Estimates, from a fitted model

# ML-estimated volume per atom V₀ [Å³]; ML-estimated formation enthalpy [eV/atom]; ML-estimated heat conductivity [W/(m K)]; ML-estimated Debye temperature [kelvin]
GeH3Br | 17.41 -0.18 2.09 159
BErSe3 | 22.3 -1.15 1.71 225
GdI3F3 | 27.8 -2.21 1.22 149
TmH6C3S9 | 17.24 -0.32 1.44 228
Y2Tl4Sn2Ge4O15 | 16.79 -1.98 1.21 254
K2OsCCl5 | 25.6 -1.21 0.72 157
SrZnGeS4 | 23.6 -1.22 1.46 287
K0.25Cs0.75Br | 39.6 -2.09 0.73 145
monoclinic La6VBrO3F6 (P2_1/c) | 18.22 -3.48 2.02 294
CaAlAg2F7 | 13.32 -2.96 1.09 331
Pr5Cu2B6 | 16.98 -0.41 10.0 327
HgGa2Se2.8Te1.2 | 27.1 -0.54 0.97 193
EuMg | 33.9 -0.15 19.0 188
La0.75Sr0.62Fe0.38Ni0.25O3 | 12.99 -2.80 1.91 412
Eu6Hg2As3I4Br3 | 32.9 -1.58 0.73 146
tetragonal CdBi4 (P4_12_12) | 31.1 0.00 7.1 104
hexagonal Zn4Cl6O (P6_3mc) | 22.3 -1.49 1.24 203
Tl5Cr3F20 | 15.59 -2.39 0.98 178
Ir0.969Ta2.92Nb0.08S6 | 17.59 -1.12 3.88 278
K4Ta4H7Ru2O18 | 12.29 -2.07 1.41 323
Ba2VBrO7 | 16.69 -2.21 1.33 272
C9H5ClAl2OS | 13.25 -0.22 3.55 272
Mn2SiGa | 13.43 -0.27 10.0 449
NaBC9N3F5 (P21/c) | 13.00 -0.70 2.41 259